Approximate values: calculated results with some random noise added.

According to approximate PBE0, the Eb for Zn_Ga′ + V_Ga• -> (Zn_Ga-V_Ga)× (positive if bound) for Zn on Ga's site next to a vacancy of Ga in β-Ga2O3 (C2/m) (remark: Zn_Ga–v_Ga can rearrange into a lower defect; v_Ga(+1) can rearrange into a lower defect; the host may rearrange around v_Ga(+1); v_Ga can rearrange into a lower defect) equals about 0.4 eV.
If approximate DFT-HSE06 is used for migration of the C_O–V_O pair in tetragonal OSn (charge state 0), the resulting migration energy in the (0 0 1) plane is about 1.2 eV.
Applied to P_As at the In₀.₅Al₀.₅As/In₀.₅Ga₀.₅As(001) interface (incorporated dose: 1.44x10^14 at/cm2), approximate DFT-HSE06 gives the band offset shift (In₀.₅Al₀.₅As − In₀.₅Ga₀.₅As) as 0.0 eV.
According to approximate r²SCAN+rVV10, the separation work for a hexagonal Pd₂Ge(10-11)/rhombohedral AgScO₂(01-12) stack (remark: this method failed a lab check: work of separation) equals 1.42 J m-2.
Modelling migration of the Ga_Y–V_Y pair in rhombohedral FOY (charge state -3) with approximate DFT-r2SCAN, one finds that the energy of the highest saddle point for an impurity jump is 2.4 eV.
The approximate DFT-HSE06 functional places the Eb for neutral defects (positive if bound) for a defect pair of silicon substituting for yttrium and hafnium substituting for yttrium (Si_Y–Hf_Y) in cubic O₃Y₂ (Ia-3) at about 1.11 eV.
For the ΔSBH for electrons for Ga replacing Si in atomic plane 2 of the interface between amorphous Ti₀.₅₀Si₀.₅₀ and Si (site 6, coordinated to 2 Ti and 4 Si, wide sample 3), the approximate r²SCAN (VASP, unrelaxed) value is 0.25 eV.
Note on a Mo₀.₅W₀.₅S₂/GeSe van der Waals heterostructure: ΔEc (Mo₀.₅W₀.₅S₂ relative to GeSe) with approximate r²SCAN+rVV10 with HSE06 band edges is about -0.6 eV.
[approximate r²SCAN+rVV10] The work of separation without relaxation for single-layer α-In₂Se₃ (tetrahedral In down) on a Pd(110) electrode is about 1.6 J m-2.
System: a B2 VTc(111)/hexagonal Ru₇B₃(0001) stack; functional: approximate r²SCAN+rVV10; separation work: 5.71 J m-2.
